Surrogate-model predictions.

| formula | theory | interface dipole [eV] |
|---|---|---|
| tetragonal NbRu(111)/orthorhombic Ca2Si(011) interface | ML-r²SCAN+rVV10 | 1.89 |